Q: What does ML-r2SCAN+rVV10 give for orthorhombic BaEuWO5 (space group No. 62)?
A: The K_0 is 115 GPa.

Task: estimate the ML-r²SCAN result for Ru4Ag3Sn (space group P4/mmm).
Answer: K_0 166 GPa